V4Au5 (I4/m), neutral Au vacancy, Au-rich | ML-DFT (r2SCAN) | formation energy: 1.55 eV
CoCs2O4 (Pnma, No. 62) | ML-hybrid DFT (HSE06) | electronic permittivity: 3.15
(201) MnTi2Si2 surface (P4/mbm, No. 127) | ML-DFT (PBEsol) | surface energy: 2.28 J/m²
Ge2TeO (Pmc21) | ML-r2SCAN+rVV10 | hole mass: 0.301 m_e
ordered Cs0.5K0.5ThSe2F (P21, No. 4) | ML-r2SCAN+rVV10 | hole mass: 1.62 m_e
ordered HgGe4Te4Se0.25S0.75 (P-1, No. 2) | ML-r2SCANh (remark: without LO-TO splitting) | highest zone-center phonon: 307 cm⁻¹
(210) ZrCd2O4 surface (Pnma, No. 62) | ML-DFT (r2SCAN) | surface energy: 0.86 J/m²
copper (111)/titanium dioxide (100) (rutile type) stack | ML-r2SCAN+rVV10 with HSE06 band edges | electron barrier: 0.28 eV